A fitted model's guesses:

ML-HSE06 run on NdInO3 (space group Pnma), (101) surface, from the bulk band edges (remark: 4f levels left out) finished: VBM depth below vacuum = 6.21 eV
ML-HSE06 run on SrO (space group Fm-3m), (210) surface, from the bulk band edges finished: VBM depth below vacuum = 4.55 eV
ML-r2SCAN+rVV10 run on LuNiBi (space group No. 216), (331) slab, from the bulk band edges finished: VBM depth below vacuum = 3.62 eV
ML-r2SCAN run on NOF3 (space group P21/c), (11-2) surface, from the bulk band edges finished: VBM depth below vacuum = 9.95 eV